Surrogate-model predictions

| compound | theory | remark | result |
|---|---|---|---|
| Pm-3m Pd3Sn(111) on Pm-3m NdB6(111) | ML-predicted r2SCAN+rVV10 | - | interface separation energy 2.5 J/m² |
| Pm-3m HoHg(110) on P63/mmc Ti(10-11) | ML-predicted r2SCAN+rVV10 | - | interface separation energy 2.92 J/m² |
| Pm-3m ScF3(110) deposited on F-43m TiNiSn(110) | ML-predicted r2SCAN+rVV10 | - | interface separation energy 1.1 J/m² |
| Pm-3m TiIr3(100) deposited on I-43d Bi4Ge3O12(100) | ML-predicted r2SCAN+rVV10 | this method failed a lab check: work of separation | interface separation energy 2.08 J/m² |
| Pmmn RuB2(110) deposited on Fm-3m CaF2(110) | ML-predicted r2SCAN+rVV10 | this method failed a lab check: work of separation | interface separation energy 1.04 J/m² |
| Pm-3m TiTc(111) deposited on F-43m SiGe(110) | ML-predicted r2SCAN+rVV10 | this method failed a lab check: work of separation | interface separation energy 4.15 J/m² |
| P63/mmc NbSe2(0001) on Cmcm SnSe(111) | ML-predicted r2SCAN+rVV10 | this method failed a lab check: work of separation | interface separation energy 0.42 J/m² |
| Pmmn Cu3Ge(001) on I-42d AgAlS2(110) | ML-predicted r2SCAN+rVV10 | this method failed a lab check: work of separation | interface separation energy 1.19 J/m² |
| Pmmn Ag3Sn(100) deposited on P-4m2 InGaAs2(100) [zincblende (110)] | ML-predicted r2SCAN+rVV10 | this method failed a lab check: work of separation | interface separation energy 0.97 J/m² |
| P63/mmc Ta4AlC3(0001) deposited on Pm-3m TiRu(110) | ML-predicted r2SCAN+rVV10 | - | interface separation energy 5.16 J/m² |
| interface between Cu(001) and Nb2C(01−11) (anti-CdI2 structure) | ML-predicted r2SCAN+rVV10 | this method has passed no lab check, and failed one on pairs that react | work of interfacial separation per unit area 3.28 J/m² |
| F-43m ZnS(110) deposited on F-43m LiAlGe(110) | ML-predicted r2SCAN+rVV10 | - | interface separation energy 0.68 J/m² |
| Cmcm CrB(010) deposited on Pbca PdSe2(001) | ML-predicted r2SCAN+rVV10 | this method failed a lab check: work of separation | interface separation energy 2.16 J/m² |
| P63mc BeO(10-10) deposited on P-31m CaSb2O6(10-12) | ML-predicted r2SCAN+rVV10 | - | interface separation energy 0.97 J/m² |
| Cmc21 Ag2GeS3(100) deposited on R-3m RbSmS2(0001) | ML-predicted r2SCAN+rVV10 | - | interface separation energy 0.32 J/m² |
| Fdd2 Ba3P4(100) on P4mm PbTiO3(100) | ML-predicted r2SCAN+rVV10 | - | interface separation energy 0.89 J/m² |
| R-3m PtCoO2(01-12) deposited on Pm-3m LaZn(111) | ML-predicted r2SCAN+rVV10 | - | interface separation energy 2.87 J/m² |
| Im-3m W(110) deposited on Pm-3m TiIr3(100) | ML-predicted r2SCAN+rVV10 | - | interface separation energy 6.29 J/m² |
| Fm-3m K2Te(110) deposited on Pnma PbBi2S4(001) | ML-predicted r2SCAN+rVV10 | - | interface separation energy 0.48 J/m² |
| Fddd BaAu2P4(001) on P3121 BeF2(10-10) | ML-predicted r2SCAN+rVV10 | - | interface separation energy 0.68 J/m² |
| P-3m1 MgO2H2(0001) deposited on Fm-3m NaF(100) | ML-predicted r2SCAN+rVV10 | - | interface separation energy 0.4 J/m² |
| P4/mmm BaNb4O6(100) deposited on C2/m Pt3Si(10-1) | ML-predicted r2SCAN+rVV10 | - | interface separation energy 3.13 J/m² |
| Fm-3m TbAs(100) on I4/mcm Zr2Ni(101) | ML-predicted r2SCAN+rVV10 | - | interface separation energy 2.38 J/m² |
| Pbam Y4C5(100) deposited on P63mc ZnS(10-10) [4H polytype] | ML-predicted r2SCAN+rVV10 | this method failed a lab check: work of separation | interface separation energy 1.81 J/m² |
| I-42d AgAlTe2(103) on F-43m YNiSb(110) | ML-predicted r2SCAN+rVV10 | - | interface separation energy 1.29 J/m² |
| Cmcm HfSi2(021) deposited on P63/mmc MnAs(10-11) | ML-predicted r2SCAN+rVV10 | - | interface separation energy 1.94 J/m² |
| R-3m SrSn2As2(0001) deposited on Pnma Sr2Sn(100) | ML-predicted r2SCAN+rVV10 | this method failed a lab check: work of separation | interface separation energy 0.68 J/m² |
| interface between Ni(111) and AlF3(01−12) (rhombohedral trifluoride structure) | ML-predicted r2SCAN+rVV10 | this method failed a lab check: a work of adhesion's change between two substrates | work of interfacial separation per unit area 0.43 J/m² |
| P6222 TaGe2(0001) deposited on Pm-3m AuZn(100) | ML-predicted r2SCAN+rVV10 | - | interface separation energy 2.49 J/m² |
| Ia-3 La2O3(110) deposited on P-4m2 AlInP2(100) [zincblende (110)] | ML-predicted r2SCAN+rVV10 | - | interface separation energy 1.99 J/m² |
| R3m NiS(10-11) deposited on P-6m2 MoP(10-11) | ML-predicted r2SCAN+rVV10 | - | interface separation energy 2.53 J/m² |
| P21/c Pd7Se2(10-1) deposited on Fm-3m DyH2(110) | ML-predicted r2SCAN+rVV10 | - | interface separation energy 2.71 J/m² |